| crystal | symmetry | functional | Fermi-surface rms average of v$_F$ [×10⁵ m/s] |
|---|---|---|---|
| Hf2Al | Pnma | ML-r2SCAN | 2.88 |